Surrogate-model predictions

- trigonal SiO2(10-11) covered by Cr2AlC(0001): estimated r2SCAN+rVV10 (remark: this method failed a lab check: work of separation) work per unit area to separate the interface into two free surfaces 2.7 J m-2
- Zr(0001) on Co-ended CoSi(111) (FeSi structure): estimated r2SCAN+rVV10 (remark: this method has passed no lab check, and failed one on pairs that react) reversible work per unit area to separate the interface into two free surfaces 4.2 J m-2